Values estimated by a neural network for possibly hypothetical materials (not calculations)

ML-DFT (r2SCAN) run on Pt3In/amorphous HfSiO4 (remark: a learned potential made the glass) finished: unrelaxed work of separation = 0.69 J/m²
ML-DFT (r2SCAN) run on crystalline W3MoC4/amorphous HfSiO4, interfacial oxygen 4.5 nm⁻² (remark: a learned potential made the glass) finished: unrelaxed work of separation = 1.90 J/m²